Properties predicted by machine learning for possibly hypothetical materials (not simulated directly)

Formula & Functional & Specific interface energy γ$_i$ [J m⁻²] \\
\hline
AuCu$_3$ on an aluminum antimonide (001) substrate & ML-r2SCAN & 0.6 \\